Values estimated by a neural network (not calculations).

We ran ML-r2SCAN on the (120) surface plane of orthorhombic IrGeAs (Pmn2₁) and found that its work function is 4.84 eV.
When the (010) surface plane of orthorhombic NiAuTe (Pnma) is calculated with ML-r2SCAN+rVV10, the work function is 4.77 eV.
When the (001) surface plane of tetragonal TiBiS (I4/mmm) is calculated with ML-r2SCAN+D4, the work function is 4.46 eV.
We ran ML-r2SCAN on the (10-12) surface plane of hexagonal TaRhGa (P6₃/mmc) and found that its work function is 4.52 eV.